Surrogate-model predictions for materials that may not exist:

Crystal	Theory	Free energy of solute segregation to grain boundaries [eV]
Fe dissolved in W at 700 K	ML-r²SCAN	-0.90
V dissolved in Mo at 850 K	ML-r²SCAN	-0.02
Li dissolved in Ir at 900 K	ML-r²SCAN	-0.34
I dissolved in Al at 550 K	ML-r²SCAN	-1.79